Estimates, from a fitted model

Columns: ML-estimated volume per atom [Å^3]; ML-estimated Debye temperature [K]; ML-estimated thermal conductivity [W/(cm K)]; ML-estimated formation energy [eV/atom]; ML-estimated rigidity [GPa]
CsCaC3N3: 22.0 181 0.021 -0.42 7.9
CsScP2O7: 15.20 443 0.024 -2.96 39.8
Sm0.22Nd0.78ScO3: 12.99 517 0.024 -3.87 87
BaRu2PO7: 13.06 364 0.027 -2.05 44.7
Sr2CoS0.95N0.05O6: 12.71 392 0.022 -2.41 40.4
Nd0.8Sm0.2Ni0.74Bi1.76: 25.2 190 0.09 -0.69 30.9
NdY2O4F: 14.43 433 0.025 -3.98 64
CaFeAs2S7: 22.4 256 0.016 -0.60 16.5
Cl6InNaRb2: 28.0 205 0.009 -1.95 11.4
Sr3ZnPdO6: 13.52 406 0.016 -2.27 58
Ag2Sb: 20.4 186 0.25 0.01 20.8
NaCrP2O7: 11.69 553 0.043 -2.51 47.1
Sr0.892Eu0.06Sm0.04Ti1.01O2.89: 12.00 522 0.055 -3.49 103
Y3InFeS7: 21.3 297 0.013 -1.73 29.8
LiK3Se13: 28.8 167 0.0070 -0.52 8.7
LiCoSbF6: 13.02 324 0.014 -2.49 21.1
BaZrSe3: 27.6 223 0.0079 -1.89 27.0
GaH12C4SN: 10.46 255 0.018 -0.16 4.76
MnSi10H5O2F4: 15.96 354 0.031 -1.07 19.8
Li2SC4Cl4: 18.38 214 0.017 -0.61 6.0
Li2Mn0.98C0.02O3: 8.31 645 0.032 -2.15 76
P21/c CdH6C2SOCl: 12.36 231 0.010 -0.42 7.2
Ba3V2S8: 25.6 231 0.008 -1.63 16.3
KAs5Pb2S15: 24.8 190 0.009 -0.27 11.4